# A fitted model's guesses for materials that may not exist (not simulated directly)

Tc3Cr on amorphous SiO2 was studied in ML-r2SCAN (remark: a learned potential made the glass), where its ideal work of separation with unrelaxed surfaces equals 1.51 J/m^2.
La2 S2 Si2 Sr1 (space group R-3m) was studied in ML-PBEsol, where its E_f equals -1.56 eV per atom.
Within ML-r2SCAN, neutral V_Rh in As1 Rh1 S1 (space group Pca21) (Rh-rich growth conditions) is found to have an E_form of 4.41 eV.
Bi2O2Se(101) deposited on LiAlGe(110), fit 2 was studied in ML-r²SCAN+rVV10 with HSE06 band edges, where its valence band offset of Bi2O2Se with respect to LiAlGe equals -1.64 eV.